Estimates for ideal, clean interfaces

ML-predicted r2SCAN+rVV10 predicts that TaO2(100) [P42/mnm] on top of Mo3Ga(110) [Pm-3n] has a work per unit area to separate the interface into two free surfaces of 2.4 J m-2.